A fitted model's guesses for real and hypothetical materials

an ML model of a learned potential gives amorphous As33Ga15S28Te24 a ρ of 4.39 g/cm^3.
ML-r²SCAN gives ordered CaZr0.5Ti0.5As2 [P2/m, monoclinic] a bulk elastic modulus of 77 GPa.